formula, space group, functional, characteristic Debye temperature Θ [K]
Hf2ZrLa, P4/mmm, ML-r2SCAN, 220
monoclinic Sn₄Fe₂Er₃, "C2/m, monoclinic", ML-r2SCAN, 236
orthorhombic ordered YCu₂Sn₀.₅Ge₁.₅, "C222₁, orthorhombic", ML-r2SCAN, 320
orthorhombic RhTa, "Cmmm, orthorhombic", ML-r2SCAN, 310
rhombohedral Mg₂P₂Se₆, "R3̄, rhombohedral", ML-r²SCAN+rVV10, 245
monoclinic Ti₂BaO₅, "C2, monoclinic", ML-r2SCAN, 524
monoclinic S₃Mg₇Sn₄, "C2/m, monoclinic", ML-r2SCAN, 280
monoclinic CaSrB₂O₅, "C2, monoclinic", ML-r2SCAN, 457
monoclinic Pt₃Mo₃Cu₂, "P2₁, monoclinic", ML-r2SCAN, 377
monoclinic Rh₂Ag₂V₆S₂O₂₃, "C2/c, monoclinic", ML-r2SCAN, 370
Y2BP3O12, P63/m, ML-r²SCAN+U, 467
tetragonal Sr₂Ni₂Sm, "I4/mmm, tetragonal", ML-r2SCAN, 184